# Neural-network predictions for known or invented materials

ML-HSE predicts that a substitutional Se impurity at the As site (Se_{As}) in PtAs2 [Pa-3, No. 205] (remark: further charges may be stable) has a trap level E_t − E_v (1+/0) of 0.6 eV.